Learned estimates of DFT results for known or invented materials:

## Fd-3m La2Zr2O7(110) on Cmcm LaRh(010)
ML-r2SCAN+rVV10 results
remark: this method failed a lab check
work of separation: 1.1 J/m²

## trigonal TiSe₂(0001) grown on trigonal SiO₂(101̄0)
ML-r2SCAN+rVV10 results
remark: this method failed a lab check
work of separation: 0.5 J/m²

## trigonal Cs₂PtC₂(112̄0) grown on monoclinic Sb₂AsS₂(201̄)
ML-r2SCAN+rVV10 results
remark: this method failed a lab check
work of separation: 0.5 J/m²

## ReO3-type ScF₃(100) grown on α-W(110), fit 2
ML-r2SCAN+rVV10 results
remark: this method failed a lab check
work of separation: 1.1 J/m²

## trigonal HfS₂(0001) grown on trigonal Ho₂O₂Se(0001)
ML-r2SCAN+rVV10 results
remark: this method failed a lab check
work of separation: 0.4 J/m²

## Fm-3m TiN(100) on I4/mcm W2B(101)
ML-r2SCAN+rVV10 results
remark: this method failed a lab check
work of separation: 3.0 J/m²

## P213 CoSi(100) on P-3m1 BaMg2P2(0001)
ML-r2SCAN+rVV10 results
remark: this method failed a lab check
work of separation: 1.6 J/m²

## P6222 TaGe2(10-11) on P4/mmm TaRu(101)
ML-r2SCAN+rVV10 results
remark: this method failed a lab check
work of separation: 3.7 J/m²